formula & functional & unrelaxed work of adhesion [J m⁻²] \\
\hline
monolayer α-In2Se3 (tetrahedral In down) on Y(0001) & ML-r²SCAN+rVV10 & 5.8 \\
Nb$_2$CS$_2$–monolayer h-BN interface & ML-r²SCAN+rVV10 & 0.3 \\
NbC(100)–monolayer InSe interface & ML-r²SCAN+rVV10 & 0.5 \\
monolayer PdSe2 on Fe(100) & ML-r²SCAN+rVV10 & 4.4 \\
VTe$_2$–monolayer BiOI interface & ML-r²SCAN+rVV10 & 0.2 \\
NiSi$_2$(110)–monolayer BiOBr interface & ML-r²SCAN+rVV10 & 0.3 \\
Cr(100)–monolayer BiOI interface & ML-r²SCAN+rVV10 & 1.4 \\
Al(111)–monolayer WSSe (S side down) interface & ML-r²SCAN+rVV10 & 0.4 \\
monolayer phosphorene on AuAl2(111) & ML-r²SCAN+rVV10 & 1.0 \\
Ta(110)–monolayer SnSe$_2$ interface & ML-r²SCAN+rVV10 & 6.9 \\
HfN(100)–monolayer MoS$_2$ interface & ML-r²SCAN+rVV10 & 1.5 \\
PdBi$_2$–monolayer MoSSe (S side down) interface & ML-r²SCAN+rVV10 & 0.4 \\
Co(10-10)–monolayer TiS$_3$ interface & ML-r²SCAN+rVV10 & 3.1 \\
Pd(110)–monolayer GaS interface & ML-r²SCAN+rVV10 & 1.3 \\
Ta(110)–monolayer BiOI interface & ML-r²SCAN+rVV10 & 0.8 \\
V(110)–monolayer MoSSe (Se side down) interface & ML-r²SCAN+rVV10 & 1.8 \\